ML-r²SCAN+rVV10 with HSE06 band edges predicts that Sn(100) on NaCl(001) (rock salt structure) has an electron barrier of 3.13 eV.
ML-r²SCAN predicts that melt-quenched amorphous Si0.51La0.49OxNy (N/(N+O) = 0.23) (remark: a learned potential made the glass) has a formation energy of -2.90 eV/atom.
ML-r²SCAN predicts that the (010) surface plane of SrAgPO4 (Cmcm, No. 63) (from the bulk band edges) has an ionization potential of 6.33 eV.
ML-r²SCAN predicts that Mg2AuNb3 (P63/mmc, No. 194) has a plasma frequency of 3.38 eV.
ML-r²SCAN with HSE06's shift predicts that melt-quenched amorphous La2O3-HfO2-SiO2-Al2O3 (28.4 mol% La2O3, 18.9 mol% SiO2 and 6.8 mol% Al2O3, balance HfO2) (remark: a learned potential made the glass; this method failed a lab check) has a predicted Tauc gap of 5.70 eV.
ML-r²SCAN+rVV10 with HSE06 band edges predicts that Fm-3m HfN(100) on C2/m Sc2Si2O7(110) (remark: this method failed a lab check) has an electron barrier of 0.96 eV.
ML-r²SCAN gives the (0001) surface plane of In4Sn2Bi (R-3m, No. 166) a work function of 4.02 eV.
ML-r²SCAN predicts that the (100) surface plane of MoCoN (Pnma, No. 62) has a surface energy of 2.37 J/m².
ML-r²SCAN gives the crystalline ZrW–amorphous Al2O3 interface (remark: a learned potential made the glass) a unrelaxed work of separation of 3.75 J/m².
ML-r²SCAN gives a single Li ↔ Zn site swap in ordered LiAl0.5Ga0.5Zn2Se4 (C2/c, No. 15) (charge: 0) an energy to exchange two nearby atoms of 0.26 eV.
ML-r²SCAN+U gives BaCaVF6 (P-31c, No. 163) a mean electron mass of 0.58 electron masses.
ML-r²SCAN gives the (031) surface of KLi2BO3 (Pnma) an ionization potential of 4.06 eV.
ML-r²SCAN+rVV10 gives melt-quenched amorphous HfO2-ZrO2-Sc2O3 (22.3 mol% ZrO2 and 6.4 mol% Sc2O3, balance HfO2) (remark: a learned potential made the glass) a density of 8.09 g/cm³.
ML-r²SCAN gives K4Lu(CO3)3F (P-1) an energy of formation of -2.28 eV per atom.
ML-r²SCAN gives Mg3Ag4 (I4/mmm, No. 139) a plasma frequency of 7.79 eV.
ML-r²SCAN gives the largely disordered LaPt–amorphous HfO2 interface, with 2 interfacial O atoms per nm² (remark: a learned potential made the glass) a unrelaxed work of separation of 3.42 J/m².